1. trigonal NaNiIO6 in P312, T = 300 K: ML-DFT (r2SCAN) frequency below which heat is carried (50%) 95 cm-1
2. cubic MgSe in Fm-3m, As(Se): ML-r2SCAN, against HSE06's band edges defect's deepest level, from the nearer band edge 0.90 eV
3. trigonal CaGe2Br6 in P31m: ML-r2SCAN+U+rVV10 shifted to the HSE06 gap birefringence at long wavelengths 0.065
4. HfTiO4 in I41/a, (101) surface, from the bulk band edges: ML-hybrid DFT (HSE06) electron affinity 2.22 eV